Estimates, from a fitted model

Columns: ML-estimated high-frequency dielectric constant; ML-estimated volume per atom [Å^3]
sodium beryllium phosphide (Na7BeP3): 5.3 23
bismuth zirconium oxide (BiZrO3): 5.9 14.0
AlTe: 7.8 29
Ge7 Se12: 7.3 27
O6 Sb1 Sn1 Tm1: 3.62 12.5
lead magnesium niobium oxide (Pb1.83Mg0.16Nb1.84O6.39) (space group #227): 5.8 14.0
hafnium ruthenium selenide (Hf0.25Ru0.75Se2): 16.0 19.5
SrZrTlBO5: 4.02 14.3
ZnSb2Se4: 11.4 26
dimagnesium carbide: 7.7 13.5